Q: What does ML-r2SCAN give for Ag2Al3Li2Te6I (C2/c, #15)?
A: The single-crystal elastic constant C13 is 20 GPa.

Task: estimate the ML-r2SCAN result for La3Mg10In4Si6 (Imma).
Answer: single-crystal elastic constant C13 33 GPa

Task: estimate the ML-r2SCAN+rVV10 result for SnTiSe3 (Pna21).
Answer: single-crystal elastic constant C13 18 GPa

Q: What does ML-r2SCAN give for MnPdN2 (I-42d, #122)?
A: The single-crystal elastic constant C13 is 125 GPa.